Surrogate-model predictions (not calculations).

* Ba18Mg7Zr7TeSeS37 [#129]: ML-r2SCAN and r2SCAN+rVV10 ionic permittivity 12.4